# Learned estimates of DFT results for real and hypothetical materials

TiN(001) on an In₂O₃(110) (bixbyite type) substrate was studied in ML-r2SCAN+rVV10 with HSE06 band edges, where its electron barrier equals -0.55 eV.